Estimates for ideal, clean interfaces

cubic lutetium monosulfide (100) on top of hexagonal zirconium diboride (0001) was studied in ML-predicted r2SCAN+rVV10, where its work per unit area to separate the interface into two free surfaces equals 3.55 J/m2.
Within ML-predicted r2SCAN+rVV10, R-3m B13C2(0001) on Cm ScAl3N4(010) [wurtzite (11-20)] (remark: this method failed a lab check: work of separation) is found to have a work per unit area to separate the interface into two free surfaces of 3.48 J/m2.
Within ML-predicted r2SCAN+rVV10, C2/m NbAs2(10-1) on P4/nmm ZrSiS(001) is found to have a work per unit area to separate the interface into two free surfaces of 0.72 J/m2.
Within ML-predicted r2SCAN+rVV10, P63/mmc Ti2GaC(0001) on Pm-3m Fe4N(110) is found to have a work per unit area to separate the interface into two free surfaces of 4.58 J/m2.
hexagonal niobium nitride (101̄0) on top of D03 triiron aluminide (100) was studied in ML-predicted r2SCAN+rVV10, where its work per unit area to separate the interface into two free surfaces equals 4.46 J/m2.
cubic ceria(110) on top of orthorhombic strontium pyrotantalate (010) was studied in ML-predicted r2SCAN+rVV10, where its work per unit area to separate the interface into two free surfaces equals 1.79 J/m2.
chalcopyrite CaGeN₂(001) on top of fluorite-type mercuric fluoride (100) was studied in ML-predicted r2SCAN+rVV10, where its work per unit area to separate the interface into two free surfaces equals 2.94 J/m2.
Within ML-predicted r2SCAN+rVV10, delafossite-type PtCoO₂(011̄2) covered by aluminum(111) (remark: this method has passed no lab check, and failed one on pairs that react) is found to have a reversible work per unit area to separate the interface into two free surfaces of 2.72 J/m2.